Estimates for ideal, clean interfaces

Q: What does ML-estimated r²SCAN+rVV10 give for the TiO₂(001) (brookite structure)/Cu(111) interface (remark: this method failed a lab check: a work of adhesion's change between two substrates)?
A: The work of separation is 1.1 J/m².

Task: estimate the ML-estimated r²SCAN+rVV10 result for YSb(100) (Fm-3m)/Mg(0001) (P6₃/mmc).
Answer: work of separation 0.9 J/m²

Task: estimate the ML-estimated r²SCAN+rVV10 result for P63/mmc Ho(0001) on Pnma Ni2Ge(001).
Answer: work of separation 3.9 J/m²

Q: What does ML-estimated r²SCAN+rVV10 give for Lu(10-10) (P6₃/mmc)/Si₂N₂O(110) (Cmc2₁) (remark: this method failed a lab check: work of separation)?
A: The work of separation is 2.9 J/m².

Q: What does ML-estimated r²SCAN+rVV10 give for Pm-3m MgAu(110) on P-3m1 MgI2(0001) (remark: this method failed a lab check: work of separation)?
A: The work of separation is 0.3 J/m².

Task: estimate the ML-estimated r²SCAN+rVV10 result for Cs(111) (Im-3m)/Cr(111) (Im-3m).
Answer: work of separation 0.6 J/m²

Task: estimate the ML-estimated r²SCAN+rVV10 result for PrPt₂(110) (Fd-3m)/Ag₅SbS₄(010) (Cmc2₁) (remark: this method failed a lab check: work of separation).
Answer: work of separation 2.1 J/m²

Q: What does ML-estimated r²SCAN+rVV10 give for CuGaTe₂(110) (I-42d)/RbSmSe₂(0001) (R-3m)?
A: The work of separation is 0.2 J/m².

Task: estimate the ML-estimated r²SCAN+rVV10 result for GeTe(110) (Fm-3m)/LiAlSi(110) (F-43m).
Answer: work of separation 1.1 J/m²

Task: estimate the ML-estimated r²SCAN+rVV10 result for MgB₂(10-10) (P6/mmm)/CaCrO₄(100) (I4₁/amd) (remark: this method failed a lab check: work of separation).
Answer: work of separation 2.3 J/m²

Q: What does ML-estimated r²SCAN+rVV10 give for Sr₂Ta₂O₇(010) (Cmcm)/Si₃N₄(10-10) (P6₃/m)?
A: The work of separation is 1.8 J/m².

Q: What does ML-estimated r²SCAN+rVV10 give for the Nb₂C(0001) (anti-CdI2 structure)/Rh(111) interface (remark: this method has passed no lab check, and failed one on pairs that react)?
A: The work of separation is 6 J/m².

Task: estimate the ML-estimated r²SCAN+rVV10 result for Mo₂B(001) (I4/mcm)/CaHCl(001) (P4/nmm) (remark: this method failed a lab check: work of separation).
Answer: work of separation 0.6 J/m²

Q: What does ML-estimated r²SCAN+rVV10 give for TlInS₂(10-10) (P6₃/mmc)/MgTe(11-20) (P6₃mc)?
A: The work of separation is 0.3 J/m².

Q: What does ML-estimated r²SCAN+rVV10 give for Al(110) (Fm-3m)/Hf(10-11) (P6₃/mmc)?
A: The work of separation is 3.4 J/m².

Task: estimate the ML-estimated r²SCAN+rVV10 result for YGe(111) (Cmcm)/KBr(100) (Fm-3m) (remark: this method failed a lab check: work of separation).
Answer: work of separation 0.4 J/m²

Q: What does ML-estimated r²SCAN+rVV10 give for P6/mmm CoSn(20-21) on Pmmn Cu3Al(001)?
A: The work of separation is 2.4 J/m².

Task: estimate the ML-estimated r²SCAN+rVV10 result for Ti₂AlN(0001) (P6₃/mmc)/LaMg₂(111) (Fd-3m).
Answer: work of separation 2.8 J/m²

Task: estimate the ML-estimated r²SCAN+rVV10 result for ThTe(110) (Pm-3m)/NiAl(110) (Pm-3m).
Answer: work of separation 2.1 J/m²

Q: What does ML-estimated r²SCAN+rVV10 give for VP(10-10) (P6₃/mmc)/PtS₂(0001) (P-3m1) (remark: this method failed a lab check: work of separation)?
A: The work of separation is 0.5 J/m².

Task: estimate the ML-estimated r²SCAN+rVV10 result for Y₃Ge₅(001) (Fdd2)/TaS₂(0001) (P6₃/mmc).
Answer: work of separation 0.8 J/m²

Q: What does ML-estimated r²SCAN+rVV10 give for HfW₂(100) (Fd-3m)/SrBi₂Ta₂O₉(100) (Cmc2₁) (remark: this method failed a lab check: work of separation)?
A: The work of separation is 4.7 J/m².

Task: estimate the ML-estimated r²SCAN+rVV10 result for VTc(100) (Pm-3m)/Ru₂Si(001) (Pnma).
Answer: work of separation 5.2 J/m²

Q: What does ML-estimated r²SCAN+rVV10 give for Ti(0001) (P6₃/mmc)/NaRhO₂(0001) (R-3m) (remark: this method failed a lab check: work of separation)?
A: The work of separation is 0.8 J/m².

Task: estimate the ML-estimated r²SCAN+rVV10 result for Na(110) (Im-3m)/FeNi₃(111) (Pm-3m).
Answer: work of separation 1.5 J/m²

Task: estimate the ML-estimated r²SCAN+rVV10 result for TbAs(100) (Fm-3m)/LuPd(100) (Pm-3m).
Answer: work of separation 2.1 J/m²

Task: estimate the ML-estimated r²SCAN+rVV10 result for Ce(111) on S-ended Ti2SC(0001) (211 MAX structure) (remark: this method has passed no lab check, and failed one on pairs that react).
Answer: work of separation 2.9 J/m²

Q: What does ML-estimated r²SCAN+rVV10 give for F-43m CdS(110) on F-43m TiNiSn(110)?
A: The work of separation is 2.1 J/m².

Task: estimate the ML-estimated r²SCAN+rVV10 result for Ta₂C(01-11) (P-3m1)/MgF₂(100) (P4₂/mnm) (remark: this method failed a lab check: work of separation).
Answer: work of separation 0.7 J/m²

Q: What does ML-estimated r²SCAN+rVV10 give for TaNi₂(001) (I4/mmm)/ScN(100) (Fm-3m) (remark: this method failed a lab check: work of separation)?
A: The work of separation is 3.5 J/m².

Task: estimate the ML-estimated r²SCAN+rVV10 result for Ti(0001) (P6₃/mmc)/CuGaSe₂(101) (I-42d) (remark: this method failed a lab check: work of separation).
Answer: work of separation 2.7 J/m²

Task: estimate the ML-estimated r²SCAN+rVV10 result for the Mo₂C(111) (ζ-Fe2N structure)/Ba(110) interface (remark: this method has passed no lab check, and failed one on pairs that react).
Answer: work of separation 1.9 J/m²